Neural-network predictions for known or invented materials.

With ML-r2SCAN meta-GGA, we obtain for Ca2ZrPtO6 in Fm-3m an estimated least direct gap of 2.26 eV.

With ML-r2SCAN+U, we obtain for CuBiVO5 in P21/c an estimated least direct gap of 2.14 eV.

With ML-HSE06 hybrid DFT, we obtain for Pd2CoF11 in Ibam an estimated least direct gap of 2.03 eV.

Calculations on Ca2MgMoO6 in C2/m with ML-HSE06 hybrid DFT yield an estimated least direct gap of 3.73 eV.

Calculations on KRbNa2CeO4 in C2/m with ML-HSE06 hybrid DFT yield an estimated least direct gap of 4.05 eV.

With ML-HSE06 hybrid DFT, we obtain for K2NaRhI6 in P-3m1 an estimated least direct gap of 2.14 eV.

Calculations on K2Si2S5 in C2/c with ML-r2SCAN meta-GGA yield an estimated least direct gap of 3.77 eV.

With ML-HSE06 hybrid DFT, we obtain for CaSc2TiAlN5 in R32 an estimated least direct gap of 1.90 eV.

With ML-r2SCANh, we obtain for BaSnO2 in P42/mmc an estimated least direct gap of 1.59 eV.

Calculations on K3Y12TlO20 in P6222 with ML-r2SCAN meta-GGA yield an estimated least direct gap of 3.23 eV.

Calculations on Gd6MgI12 in R-3 with ML-HSE06 hybrid DFT yield an estimated least direct gap of 0.73 eV.

With ML-GW (G₀W₀@r2SCAN), we obtain for SrTm2O4 in Pnma (remark: 4f levels left out) an estimated least direct gap of 6.25 eV.